Estimates, from a fitted model

# ML-estimated E_g [eV]
Nd2Si2S7 (P41212) = 3.0
RbCd0.3Ca0.7ZrF7 = 7.9
Ce0.02Gd0.98N = 1.3
KAl3GeO7 (Pna21) = 6.0
AgGa3K2Se6 = 1.9
CsZr0.4W1.6O6 = 3.5
K2HW2FO7 = 4.2
AgCdSbS3 = 1.9
CdO6SSr2 = 4.8
V0.9Cd0.1S4 = 1.4
Cd2Cu3K3S8 = 1.4
CuLiTe = 1.9
MnBi3Se2BrO12 = 2.7
Cu0.675Al0.155Ga0.465Ge0.365S2 = 2.3
CaTiO0.7S2.3 = 1.1
Au0.95Cu0.05Na3S2 = 2.6
KIn0.66Fe0.34Te3O8 = 2.8
MgO4Te = 3.9
Mo0.1W0.9Se2 = 1.6
Mo0.98Pd0.02Se2 = 1.4
K2Mo2Se2O10.94S0.06 = 3.3
Si0.4Ge0.6O2 = 6.3
Sr0.57Ba0.43Lu2Se4 = 2.1
Ge0.99Sn0.01Te = 0.65